Surrogate-model predictions for materials that may not exist

We ran ML-r²SCAN+rVV10 on lithium niobate-type LiNbO3 (11−20) with an In (101) overlayer (remark: this method failed a lab check) and found that its work of interfacial separation per unit area is 0.46 J/m^2.
We ran ML-r²SCAN+rVV10 on Sn(100) on C(001) (diamond structure) (remark: this method failed a lab check) and found that its work of interfacial separation per unit area is 2.13 J/m^2.
When Pt(111) on WO2(111) (tugarinovite structure) is calculated with ML-r²SCAN+rVV10 (remark: this method failed a lab check), the work of interfacial separation per unit area is 2.13 J/m^2.
When W-terminated CuAl2-type W2B (001) with a CuAu (101) overlayer is calculated with ML-r²SCAN+rVV10 (remark: this method failed a lab check), the work of interfacial separation per unit area is 3.98 J/m^2.
We ran ML-r²SCAN+rVV10 on Ru(0001) on NaF(001) (rock salt structure) (remark: this method failed a lab check) and found that its work of interfacial separation per unit area is 0.44 J/m^2.
We ran ML-r²SCAN+rVV10 on rock salt-type HfC (001) with a Li (110) overlayer (remark: this method failed a lab check) and found that its work of interfacial separation per unit area is 1.71 J/m^2.
We ran ML-r²SCAN+rVV10 on anti-rutile-type Ti2N (110) with a Re (0001) overlayer (remark: this method failed a lab check) and found that its work of interfacial separation per unit area is 3.88 J/m^2.
When rutile-type IrO2 (100) with a Cu3Au (111) overlayer is calculated with ML-r²SCAN+rVV10 (remark: this method failed a lab check), the work of interfacial separation per unit area is 2.34 J/m^2.
We ran ML-r²SCAN+rVV10 on Pb(001) on V-ended V3Si(001) (A15 structure) (remark: this method failed a lab check) and found that its work of interfacial separation per unit area is 2.01 J/m^2.
When Fe2P-type Pd2Si (10−11) with a Pt3Sn (111) overlayer is calculated with ML-r²SCAN+rVV10 (remark: this method failed a lab check), the work of interfacial separation per unit area is 2.76 J/m^2.
We ran ML-r²SCAN+rVV10 on zircon-type YVO4 (100) with a TiN (001) overlayer (remark: this method failed a lab check) and found that its work of interfacial separation per unit area is 0.93 J/m^2.
We ran ML-r²SCAN+rVV10 on ζ-Fe2N-type Mo2C (101) with a Nb (110) overlayer (remark: this method failed a lab check) and found that its work of interfacial separation per unit area is 4.69 J/m^2.
When Hf-terminated orthorhombic perovskite-type SrHfO3 (101) with an Au (001) overlayer is calculated with ML-r²SCAN+rVV10 (remark: this method failed a lab check), the work of interfacial separation per unit area is 1.16 J/m^2.
We ran ML-r²SCAN+rVV10 on β-YF3-type YF3 (111) with a Nb (110) overlayer (remark: this method failed a lab check) and found that its work of interfacial separation per unit area is 0.96 J/m^2.
We ran ML-r²SCAN+rVV10 on zircon-type YVO4 (110) with a TiAl (101) overlayer (remark: this method failed a lab check) and found that its work of interfacial separation per unit area is 1.64 J/m^2.
When Nb(110) on MoC(10−10) (tungsten carbide structure) is calculated with ML-r²SCAN+rVV10 (remark: this method failed a lab check), the work of interfacial separation per unit area is 5.82 J/m^2.